Within ML-r2SCAN with HSE06 band edges, the Ni₂Ge/Si (100) metal-semiconductor junction (remark: this method failed a lab check) is found to have an electron Schottky barrier of 0.53 eV.

the YCu₂/SiGe (100) metal-semiconductor junction was studied in ML-r2SCAN with HSE06 band edges (remark: this method failed a lab check), where its electron Schottky barrier equals 0.33 eV.